Source of all values: a machine-learned model estimating the named method's output, not calculations or measurements. Some random noise has been added.

[ML-HSE06] The binding energy (separated minus paired, all defects neutral) for an interstitial C atom and an extra Cu atom between lattice sites on neighbouring sites in GeO2 (P42/mnm) is about 1.3 eV.
The value we adopt for the ML-HSE06 pairwise binding energy of the first-neighbour pair formed by one Mn atom in place of a host W atom and a single Nb interstitial in bulk 2H-WS2 (remark: all defects neutral) is 1.8 eV.
The ML-HSE06 number for the pair binding strength (energy by which the neutral pair lies below its separate neutral constituents) of a pair of adjacent defects in rutile TiO2 comprising an extra F atom between lattice sites and an extra Co atom between lattice sites is 3.6 eV.
Evaluating the defect-defect binding energy for a defect pair in tetragonal SrTiO3 with Be substituting for Ti next to Se substituting for O (remark: all defects neutral) with ML-HSE06 gives 1.40 eV.
We report the ML-HSE06 association energy (energy released on pairing, with all species neutral) for the 1NN complex of one Ta atom in an interstitial position with the Mg_Ti substitutional defect in anatase TiO2 as 4.6 eV.
ML-HSE06 defect-pair binding energy for a defect pair in ZrSiO4 with interstitial vanadium next to a single Au atom replacing Si (remark: all defects neutral): about 6.65 eV.
At the ML-HSE06 level, the pair binding energy for the Zr_i defect in the first coordination shell of Cl occupying one C site in SiC (F-43m) (remark: all defects neutral) is about 1.2 eV.
Next is one P atom in place of a host O atom and one Cr atom in place of a host Hf atom on neighbouring sites in polar orthorhombic HfO2 (remark: all defects neutral), where ML-HSE06 puts the defect-defect binding energy at 2.7 eV.
